formula	symmetry	case	theory	remark	(+/0) level's depth below the conduction band minimum [eV]
terbium tantalate	C2/c	point defect Cl_O	ML-r²SCAN with HSE06 band edges	further charges may be stable; 4f levels left out	1.3
boron disulfide	P21/c	point defect Cl_S	ML-HSE06 hybrid DFT	further charges may be stable	2.3
ordered In0.5Al0.5SiS3	P1	point defect Zr_In	ML-r²SCAN+rVV10 with HSE06 band edges	further charges may be stable	1.2
In3AsP2	Cc	point defect H_i	ML-DD-RSH-CAM	further charges may be stable	0.0
ZnYPO	R-3m	point defect Al_Zn	ML-HSE06 hybrid DFT	further charges may be stable	0.2
ordered CuAlTe0.5Se1.5	C2	point defect H_i	ML-r²SCAN with HSE06 band edges	further charges may be stable	1.5
tin copper zinc oxide (Sn9Cu2Zn4O14)	C2/m	point defect V_Cu	ML-DD-RSH-CAM	further charges may be stable	1.6
strontium zinc oxide (Sr2ZnO3)	Pnma	point defect N_O	ML-r²SCAN with HSE06 band edges	further charges may be stable	3.3
lithium peroxide	P-62m	point defect B_O	ML-r²SCAN with HSE06 band edges	further charges may be stable	2.7
ordered CuAlTe1.5Se0.5	C2	point defect Cr_Cu	ML-r²SCAN+rVV10 with HSE06 band edges	further charges may be stable	1.6
ZrH15C19BrN4	P1	point defect Br_i	ML-r²SCAN+rVV10 with HSE06 band edges	further charges may be stable	2.0
SnCdCu2Se2Te2	Fmm2	point defect H_i	ML-r²SCAN with HSE06 band edges	further charges may be stable	0.0
zinc mercury selenide (ZnHg2Se3)	Imm2	point defect Hg_Se	ML-DD-RSH-CAM	further charges may be stable	0.0
ordered Hg0.5Zn0.5Se	P-4m2	point defect Ti_Zn	ML-r²SCAN+rVV10 with HSE06 band edges	further charges may be stable	0.0
boron antimonide	Pbcm	point defect H_i	ML-HSE06 hybrid DFT	further charges may be stable	0.8
Be2CuGeS4	I-4	point defect Be_Cu	ML-HSE06 hybrid DFT	further charges may be stable	0.1